Approximate values from a learned model for real and hypothetical materials.

Calculations on amorphous Hf72Al28 oxynitride with 25% N with ML-r2SCAN (remark: a learned potential made the glass) yield a dielectric constant κ (static) of 18.8.
With ML-r2SCAN, we obtain for a-Si0.73B0.27O0.641N0.816 (remark: a learned potential made the glass) a dielectric constant κ (static) of 5.82.
With ML-r2SCAN, we obtain for amorphous Sc59Hf26Si15 oxide (remark: a learned potential made the glass) a dielectric constant κ (static) of 16.8.
Calculations on a-As29Mg31Te20S20 with ML-r2SCAN (remark: a learned potential made the glass) yield a dielectric constant κ (static) of 14.5.